{"compound": "monoclinic Hf₂AgAs", "space_group": "P2₁/m", "method": "ML-r2SCAN", "unscreened free-carrier plasma energy ħω_p [eV]": 3.51}
{"compound": "Ba3Sr4Ca4ZnH8S8", "space_group": "P-1", "method": "ML-r2SCAN", "elastic stiffness constant C66 [GPa]": 31.3}